According to ML-r2SCAN and HSE06, Fr8Li3In4AgF24 (space group C2/c) has a highest polar longitudinal frequency of 534 cm-1. At the ML-r2SCAN+rVV10 level, Th2AlC2 (space group I4/mmm) shows a vibrational free energy (50 K) of 49 meV/atom. According to ML-DFT (r2SCAN), YRh3Si2 (space group P6/mmm) has a lowest plasma frequency of 2.9 eV. At the ML-hybrid DFT (HSE06) level, MgCd2S3 (space group Imm2) shows a reflectance below the gap of 0.13. According to ML-DFT (r2SCAN), TlPb(SeO4)(OH) (space group P21/m) has an elastic constant (C33) of 50 GPa. At the ML-r2SCAN with HSE06 band edges level, the LaOs2/CdSe(0001) interface (remark: this method failed a lab check) shows a hole barrier of 2.1 eV. According to ML-DFT (r2SCAN), CaPdIn6 (space group P4/mmm) has an interband ε2 (0.75 eV) of 39. At the ML-DFT (r2SCAN) level, GaTi4N3 (space group P63/mmc) shows an interband ε2 (0.75 eV) of 61. At the ML-DFT (r2SCAN) level, Mn2FeNi (space group I-4m2) shows a unscreened plasma energy of free electrons of 4.3 eV. At the ML-r2SCAN with spin–orbit coupling level, ScO2Cl3 (space group P63/mmc) shows a valence spin splitting coefficient α of 0.000 eV Å. According to ML-r2SCAN+U, Ni2Mo3O12 (space group C2/c) has a hole density of states mass of 8 m_e. According to ML-DFT (r2SCAN), Ca2Pd2Ge3 (space group Cmcm) has a net magnetic moment of 0.00 μB/atom. At the ML-DFT (r2SCAN) level, KBa3NpO6 (space group R-3c) shows an electron density of states mass of 14 m_e. According to ML-DFT (r2SCAN), Ni14PtSb (space group P4/mmm) has an interband ε2 (5 eV) of 5.7. At the ML-r2SCAN+rVV10 level, Bi2LiAlSe5 (space group Cmc21) shows a hole mass (along c) of 1.0 m_e. At the ML-DFT (r2SCAN) level, AuCrSiSe3 (space group Cmcm) shows a hole density of states mass of 1.2 m_e.